Read every value below as a machine-learned estimate of what the stated method would give, not as a calculation or measurement. Some random noise has been added.

Going by ML-predicted DFT-r2SCAN, the bulk-to-interface transfer energy (dopant energy at the best interface site minus that in the semiconductor) for a single Fe interstitial placed at the Re-on-Si(001) interface (remark: an idealized interface) should be -2.8 eV.
Based on ML-predicted DFT-r2SCAN, the segregation energy per dopant atom for vanadium at an interstitial site at the interface between EuSi2 and Si(110) (remark: an idealized interface) is estimated at -2.5 eV.
Within ML-predicted DFT-r2SCAN, the interface segregation energy for the Be-on-Si substitution at the interface of Si(001) with an overlayer of NbCr2 (remark: an idealized interface) comes to -2.4 eV.
Based on ML-predicted DFT-r2SCAN, the best-site segregation energy for substitutional S at the interface of Sn (white tin) on Si(111) (remark: an idealized interface) is estimated at -1.89 eV.
Note on C at an interstitial site at the junction of Rh2Si (Co2Si type) and Si(111) (remark: an idealized interface): dopant segregation energy (positive if the dopant prefers the semiconductor interior to every interface site) with ML-predicted DFT-r2SCAN is -1.8 eV.
The dopant segregation energy (best interface site relative to the semiconductor interior, negative if the interface is preferred) for the Zn_i defect at the Ca (fcc)/SiGe(110) interface (remark: an idealized interface), according to ML-predicted DFT-r2SCAN, is -1.66 eV.
In the ML-predicted DFT-r2SCAN description of a single Cu interstitial at the junction of Au3Cu (relaxed from COD 1510492) and Si(001) (remark: an idealized interface), the dopant segregation energy (positive if the dopant prefers the semiconductor interior to every interface site) is -1.25 eV.
The segregation energy for the Al_Si substitutional defect placed at the Tm-on-SiGe(110) interface (remark: an idealized interface), according to ML-predicted DFT-r2SCAN, is -0.89 eV.
The table lists the ML-predicted DFT-r2SCAN segregation energy per atom (most stable interface position minus a position inside the semiconductor) for an extra Fe atom between lattice sites at the boundary between Si(110) and a film of RhSi (remark: an idealized interface) as -2.1 eV.
The ML-predicted DFT-r2SCAN functional places the segregation energy for a substitutional Al atom at the interface of Si(001) with an overlayer of Ca5Ge3 (relaxed from COD 1525750) (remark: an idealized interface) at -1.16 eV.
When an interface between YTe and Si(111) containing one S atom in place of a host Si atom (remark: an idealized interface) is treated with ML-predicted DFT-r2SCAN, the dopant segregation energy (positive if the dopant prefers the semiconductor interior to every interface site) is about -2.4 eV.
Entry for the Zn-on-Si substitution at the plane of contact between Zr3Au and Si(110) (remark: an idealized interface): ML-predicted DFT-r2SCAN minimum segregation energy (interface minus semiconductor interior, at the most favourable site) = -1.87 eV.
In ML-predicted DFT-r2SCAN, the segregation energy (best interface site versus semiconductor bulk, negative values favour pile-up) associated with interstitial W at the boundary between Si(110) and a film of ScAg (remark: an idealized interface) is about -2.95 eV.
Note on an interface between Pd and Si(111) containing a single H interstitial (remark: an idealized interface): interface segregation energy with ML-predicted DFT-r2SCAN is -1.18 eV.
